Neural-network predictions for possibly hypothetical materials (not simulated directly)

an ML model of a dielectric-dependent hybrid with spin–orbit coupling run on SrSnO3/Ba0.5Pb0.5HfO3 heterojunction, coherently strained to (001)-oriented KTaO3 (remark: this method failed a lab check) finished: conduction-band offset (Ba0.5Pb0.5HfO3 minus SrSnO3) = 0.54 eV
an ML model of a dielectric-dependent hybrid with spin–orbit coupling run on β-AlIn0.5Ga0.5O3/β-(Al0.375Ga0.625)2O3 heterojunction, coherently strained to (010)-oriented β-Ga2O3 (remark: this method failed a lab check) finished: conduction-band offset (β-Al0.75Ga1.25O3 minus β-AlIn0.5Ga0.5O3) = 0.74 eV
an ML model of a dielectric-dependent hybrid with spin–orbit coupling run on La0.5Bi0.5ScO3/LaAl0.5Ga0.5O3 heterojunction, coherently strained to (001)-oriented PbZr0.25Ti0.75O3 (remark: this method failed a lab check) finished: conduction-band offset (LaAl0.5Ga0.5O3 minus La0.5Bi0.5ScO3) = 0.86 eV
an ML model of a dielectric-dependent hybrid with spin–orbit coupling run on BaSnO3/PbSn0.5Ti0.5O3 heterojunction, coherently strained to (001)-oriented NdGaO3 (remark: this method failed a lab check) finished: conduction-band offset (PbSn0.5Ti0.5O3 minus BaSnO3) = 0.79 eV
an ML model of a dielectric-dependent hybrid with spin–orbit coupling run on β-(Al0.625Ga0.375)2O3/β-Ga2O3 heterojunction, coherently strained to (−201)-oriented β-AlIn0.25Ga0.75O3 (remark: this method failed a lab check) finished: conduction-band offset (β-Ga2O3 minus β-Al1.25Ga0.75O3) = -1.04 eV
an ML model of a dielectric-dependent hybrid with spin–orbit coupling run on β-AlGaO3/β-Ga2O3 heterojunction, coherently strained to (001)-oriented β-Al0.5Ga1.5O3 (remark: this method failed a lab check) finished: conduction-band offset (β-Ga2O3 minus β-AlGaO3) = -0.95 eV
an ML model of a dielectric-dependent hybrid with spin–orbit coupling run on NaTaO3/La0.5Bi0.5Al0.5Ga0.5O3 on LaScO3(001) (remark: this method failed a lab check) finished: conduction-band offset (La0.5Bi0.5Al0.5Ga0.5O3 minus NaTaO3) = 0.32 eV
an ML model of a dielectric-dependent hybrid with spin–orbit coupling run on β-(Al0.375Ga0.625)2O3/β-Al0.75In0.25GaO3 heterojunction, coherently strained to (010)-oriented β-Al1.25Ga0.75O3 (remark: this method failed a lab check) finished: conduction-band offset (β-Al0.75In0.25GaO3 minus β-Al0.75Ga1.25O3) = -0.35 eV
an ML model of a dielectric-dependent hybrid with spin–orbit coupling run on La0.5Y0.5Al0.5Sc0.5O3/PbTi0.75Ge0.25O3 on SrTiO3(001) (remark: this method failed a lab check) finished: conduction-band offset (PbTi0.75Ge0.25O3 minus La0.5Y0.5Al0.5Sc0.5O3) = -2.99 eV
an ML model of a dielectric-dependent hybrid with spin–orbit coupling run on NaTa0.5Sb0.5O3/SrSnO3 heterojunction, coherently strained to (001)-oriented LaInO3 (remark: this method failed a lab check) finished: conduction-band offset (SrSnO3 minus NaTa0.5Sb0.5O3) = -0.58 eV
an ML model of a dielectric-dependent hybrid with spin–orbit coupling run on Sr0.5Pb0.5HfO3/AgSbO3 heterojunction, coherently strained to (001)-oriented Ba0.5Pb0.5SnO3 (remark: this method failed a lab check) finished: conduction-band offset (AgSbO3 minus Sr0.5Pb0.5HfO3) = -3.39 eV
an ML model of a dielectric-dependent hybrid with spin–orbit coupling run on LaAl0.75Sc0.25O3/AgTa0.5Nb0.5O3 on Ba0.5Sr0.5TiO3(001) (remark: this method failed a lab check) finished: conduction-band offset (AgTa0.5Nb0.5O3 minus LaAl0.75Sc0.25O3) = -2.63 eV
an ML model of a dielectric-dependent hybrid with spin–orbit coupling run on β-Al0.75In0.5Ga0.75O3/β-(Al0.25Ga0.75)2O3 heterojunction, coherently strained to (−201)-oriented β-In0.25Ga1.75O3 (remark: this method failed a lab check) finished: conduction-band offset (β-Al0.5Ga1.5O3 minus β-Al0.75In0.5Ga0.75O3) = 0.01 eV
an ML model of a dielectric-dependent hybrid with spin–orbit coupling run on PbTiO3/Sr0.5Pb0.5HfO3 heterojunction, coherently strained to (001)-oriented PbSn0.5Ti0.5O3 (remark: this method failed a lab check) finished: conduction-band offset (Sr0.5Pb0.5HfO3 minus PbTiO3) = 1.62 eV
an ML model of a dielectric-dependent hybrid with spin–orbit coupling run on CaZrO3/BaZr0.5Ti0.5O3 heterojunction, coherently strained to (001)-oriented PbSnO3 (remark: this method failed a lab check) finished: conduction-band offset (BaZr0.5Ti0.5O3 minus CaZrO3) = -1.66 eV
an ML model of a dielectric-dependent hybrid with spin–orbit coupling run on β-(Al0.625Ga0.375)2O3/β-(In0.125Ga0.875)2O3 heterojunction, coherently strained to (−201)-oriented β-Al0.75Ga1.25O3 (remark: this method failed a lab check) finished: conduction-band offset (β-In0.25Ga1.75O3 minus β-Al1.25Ga0.75O3) = -1.18 eV
an ML model of a dielectric-dependent hybrid with spin–orbit coupling run on β-Al1.25In0.25Ga0.5O3/β-(Al0.75Ga0.25)2O3 heterojunction, coherently strained to (010)-oriented β-Al1.25Ga0.75O3 (remark: this method failed a lab check) finished: conduction-band offset (β-Al1.5Ga0.5O3 minus β-Al1.25In0.25Ga0.5O3) = 0.87 eV
an ML model of a dielectric-dependent hybrid with spin–orbit coupling run on β-Al0.25In0.5Ga1.25O3/β-Al0.5In0.5GaO3 heterojunction, coherently strained to (010)-oriented β-AlLuO3 (remark: this method failed a lab check) finished: conduction-band offset (β-Al0.5In0.5GaO3 minus β-Al0.25In0.5Ga1.25O3) = 0.21 eV
an ML model of a dielectric-dependent hybrid with spin–orbit coupling run on LaScO3/SrTi0.75Ge0.25O3 heterojunction, coherently strained to (001)-oriented LaAl0.25Sc0.75O3 (remark: this method failed a lab check) finished: conduction-band offset (SrTi0.75Ge0.25O3 minus LaScO3) = -2.44 eV
an ML model of a dielectric-dependent hybrid with spin–orbit coupling run on K0.5Ag0.5TaO3/Sr0.5Pb0.5TiO3 on LaAl0.25Sc0.75O3(001) (remark: this method failed a lab check) finished: conduction-band offset (Sr0.5Pb0.5TiO3 minus K0.5Ag0.5TaO3) = -0.15 eV
an ML model of a dielectric-dependent hybrid with spin–orbit coupling run on β-AlIn0.5Ga0.5O3/β-Al0.5In0.25Ga1.25O3 on β-Al0.25In0.25Ga1.5O3(010) (remark: this method failed a lab check) finished: conduction-band offset (β-Al0.5In0.25Ga1.25O3 minus β-AlIn0.5Ga0.5O3) = 0.16 eV
an ML model of a dielectric-dependent hybrid with spin–orbit coupling run on BaSnO3/PbTiO3 heterojunction, coherently strained to (001)-oriented NdScO3 (remark: this method failed a lab check) finished: conduction-band offset (PbTiO3 minus BaSnO3) = 0.43 eV
an ML model of a dielectric-dependent hybrid with spin–orbit coupling run on PbHf0.25Ge0.75O3/SrHfO3 on NdGaO3(001) (remark: this method failed a lab check) finished: conduction-band offset (SrHfO3 minus PbHf0.25Ge0.75O3) = 2.15 eV
an ML model of a dielectric-dependent hybrid with spin–orbit coupling run on SrSnO3/Y0.5Bi0.5Al0.25Sc0.75O3 heterojunction, coherently strained to (001)-oriented SrTiO3 (remark: this method failed a lab check) finished: conduction-band offset (Y0.5Bi0.5Al0.25Sc0.75O3 minus SrSnO3) = 1.21 eV
an ML model of a dielectric-dependent hybrid with spin–orbit coupling run on β-Al1.25In0.5Ga0.25O3/β-Al0.5In0.5GaO3 on β-AlGaO3(001) (remark: this method failed a lab check) finished: conduction-band offset (β-Al0.5In0.5GaO3 minus β-Al1.25In0.5Ga0.25O3) = -0.48 eV
an ML model of a dielectric-dependent hybrid with spin–orbit coupling run on NaSbO3/CaSnO3 on SrTiO3(001) (remark: this method failed a lab check) finished: conduction-band offset (CaSnO3 minus NaSbO3) = 1.90 eV
an ML model of a dielectric-dependent hybrid with spin–orbit coupling run on β-Al0.25In0.5Ga1.25O3/β-(In0.125Ga0.875)2O3 heterojunction, coherently strained to (001)-oriented β-Al0.75In0.25GaO3 (remark: this method failed a lab check) finished: conduction-band offset (β-In0.25Ga1.75O3 minus β-Al0.25In0.5Ga1.25O3) = 0.03 eV
an ML model of a dielectric-dependent hybrid with spin–orbit coupling run on CaTi0.5Ge0.5O3/Ca0.5Pb0.5ZrO3 heterojunction, coherently strained to (001)-oriented NdGaO3 (remark: this method failed a lab check) finished: conduction-band offset (Ca0.5Pb0.5ZrO3 minus CaTi0.5Ge0.5O3) = 0.63 eV
an ML model of a dielectric-dependent hybrid with spin–orbit coupling run on KTaO3/BaSnO3 on SrTiO3(001) (remark: this method failed a lab check) finished: conduction-band offset (BaSnO3 minus KTaO3) = -0.29 eV
an ML model of a dielectric-dependent hybrid with spin–orbit coupling run on β-Al1.25In0.5Ga0.25O3/β-Al0.75In0.5Ga0.75O3 heterojunction, coherently strained to (010)-oriented β-Al0.25In0.25Ga1.5O3 (remark: this method failed a lab check) finished: conduction-band offset (β-Al0.75In0.5Ga0.75O3 minus β-Al1.25In0.5Ga0.25O3) = -0.43 eV
an ML model of a dielectric-dependent hybrid with spin–orbit coupling run on Ba0.5Pb0.5TiO3/KNbO3 heterojunction, coherently strained to (001)-oriented SrTiO3 (remark: this method failed a lab check) finished: conduction-band offset (KNbO3 minus Ba0.5Pb0.5TiO3) = -0.51 eV
an ML model of a dielectric-dependent hybrid with spin–orbit coupling run on β-Al0.25In0.5Ga1.25O3/β-(Al0.125Ga0.875)2O3 heterojunction, coherently strained to (001)-oriented β-Ga2O3 (remark: this method failed a lab check) finished: conduction-band offset (β-Al0.25Ga1.75O3 minus β-Al0.25In0.5Ga1.25O3) = 0.39 eV